Compound	Symmetry	Case	Theory	Remark	Result
X1 oxyorthosilicate-structured La₂SiO₅ (1̄01) covered by Al (001)	-	-	ML-r2SCAN+rVV10 with HSE06 band edges	-	n-type Schottky barrier height 2.15 eV
a-Ga₄Ge₂₄Sb₁₂Te₂₁Se₃₉	-	-	ML-r2SCAN+D3	a learned potential made the glass	ΔE_form -0.13 eV per atom
two-layer Ge₂S	-	-	ML-r2SCAN+rVV10	this method failed a lab check	work of adhesion (Wad) 0.334 J/m^2
Pm-3n W(110) on P42/nmc ZrO2(100)	-	-	ML-r2SCAN+rVV10	this method failed a lab check	ideal work of separation (W_sep) 2.59 J/m^2
Al6MgIn2	C2/m	-	ML-DFT (r2SCAN)	-	Drude plasma energy ħΩ_p 8.51 eV
potassium aluminum tin carbide K₄Al₄Sn₁₂C₇	P4̄3n	-	ML-DFT (r2SCAN)	-	modulus of rigidity 36.3 GPa
a-(SnO₂)₀.₄₇₅(In₂O₃)₀.₁₅(MgO)₀.₂₇₅(Ga₂O₃)₀.₁	-	-	ML-r2SCAN+rVV10	a learned potential made the glass	Young's modulus E 122 GPa
a-Si₀.₇₃B₀.₂₇O₀.₅₉N₀.₈₅	-	-	ML-DFT (r2SCAN)	a learned potential made the glass	static relative permittivity εr 5.97
a-(Bi₂O₃)₀.₅₅(BaO)₀.₂₁₇(HfO₂)₀.₁₅₅(TiO₂)₀.₀₇₈	-	-	ML-DFT (r2SCAN)	a learned potential made the glass	static relative permittivity εr 21.5
AlN (0001)A [P6₃mc] with a Bi (0001) [R3̄m] overlayer, fit 2	-	-	ML-r2SCAN+rVV10	this method failed a lab check	ideal work of separation (W_sep) 1.08 J/m^2
scandium hafnium carbide ScHf₂C₃	P3̄m1	-	ML-DFT (r2SCAN)	-	ΔHf -0.85 eV per atom
La2Ga2In	P4/mbm	(110) surface	ML-DFT (r2SCAN)	-	workfunction 3.44 eV
glassy SiO2–CaO–Al2O3 (69.6 mol% SiO2, 21.7 mol% CaO, 8.7 mol% Al2O3)	-	-	ML-r2SCAN with HSE06's shift	a learned potential made the glass; this method failed a lab check	estimated Tauc gap energy ET 6.76 eV
Al	P6₃/mmc	isolated S impurity	ML-DFT (r2SCAN)	-	solution energy relative to the elemental solute 0.77 eV
CuAu3Zn4	R-3m	-	ML-DFT (r2SCAN)	-	Drude plasma energy ħΩ_p 8.80 eV
Ba₂Cd₃V₈Sb₂O₂₂	C2/m	-	ML-hybrid DFT (HSE06)	-	estimated band-gap energy 2.31 eV
CaSi/GaN (0001̄) metal-semiconductor junction	-	-	ML-r2SCAN with HSE06 band edges	this method failed a lab check	n-type Schottky barrier height 1.20 eV
rhodium carbide Rh₃C	Pnma	C_Rh–Rh_C double antisite, charge: 0	ML-DFT (r2SCAN)	-	energy required to interchange two atoms on nearby lattice sites 5.09 eV
Cu₆As₄S₉	P1	phosphorus replacing arsenic (PAs), defect formation energy minimized over growth conditions	ML-r2SCAN with HSE06 band edges	further charges may be stable	defect formation energy E^f for a mid-gap Fermi level 0.23 eV
a-Sb₂₆Te₃₃Se₂₃S₁₈	-	-	ML-r2SCAN+rVV10	a learned potential made the glass	volumetric mass density 5.14 g/cm^3
gold hafnium sulfide Au₂HfS₃	P1̄	-	ML-r2SCAN+rVV10	without LO-TO splitting	highest optical phonon frequency at Γ 388 cm^-1
thallium fluoride TlF₃	C2/m	T = 300 K	ML-r2SCAN+U+rVV10	-	κL (isotopically pure) 2.04 W/mK
TlMn2S4	P2/m	(10-1) surface	ML-DFT (r2SCAN)	-	workfunction 5.01 eV
strontium nickel oxide SrNi₂O₃	Immm	-	an ML model of an optimally tuned hybrid with spin-orbit coupling	-	estimated band-gap energy 3.33 eV
a-(SiO₂)₀.₄₃(GeO₂)₀.₄₀₇(B₂O₃)₀.₁₆₃	-	-	ML-r2SCAN+rVV10	a learned potential made the glass	volumetric mass density 2.68 g/cm^3
barium tantalum oxide Ba₄Ta₂O₉	P3̄c1	T = 300 K	ML-DFT (r2SCAN)	-	κL (isotopically pure) 1.10 W/mK
magnesium cobalt oxide Mg₅Co₂O₈	Immm	-	ML-r2SCAN+U	-	estimated band-gap energy 1.92 eV
a-(Al₂O₃)₀.₄₁₅(SiO₂)₀.₅₁₉(Y₂O₃)₀.₀₆₇	-	-	ML-hybrid DFT (HSE06)	a learned potential made the glass	estimated E_gap (incl. tail states) 5.58 eV
Pt-Cu-Ag compound Pt₃CuAg₂	P3̄m1	-	ML-DFT (r2SCAN)	-	ΔHf -0.08 eV per atom
ruthenium tantalum selenide RuTa₅Se₈	P2/m	(100) slab	ML-DFT-PBEsol	-	surface energy 0.49 J/m^2
hafnium palladium antimonide Hf₃Pd₃Sb₄	P4/mnc	-	ML-DFT (r2SCAN)	-	electron effective mass 0.51 m₀
amorphous Si67B16Fe8Ta9	-	-	ML-DFT (r2SCAN)	a learned potential made the glass; the modulus is about 15% above a fully relaxed glass's	Young's modulus E 124 GPa